Every entry in this file is a machine-learned estimate of what the listed functional would return, not a calculated or measured result. Some random noise has been added.

This section concerns Mg on the Si sublattice at the interface of Au (fcc) on Si(110) (remark: an idealized interface), whose interfacial dopant segregation energy in ML-predicted r2SCAN is -3.3 eV.
For the Gd/Si(001) heterointerface hosting the As-on-Si substitution (remark: an idealized interface), ML-predicted r2SCAN gives the bulk-to-interface segregation energy as -2.4 eV.
The interfacial work of separation for Li(110) on α-silicon nitride-type Si3N4(0001) with 12.5 atoms of N per square nanometre between them (remark: not checked against measurements), according to ML-predicted r2SCAN, is 0.73 J/m².
The ML-predicted HSE06 neutral-interstitial binding energy for a single Au interstitial bound to a vacancy whose nearest neighbours include four Zn in Si is 3.7 eV.
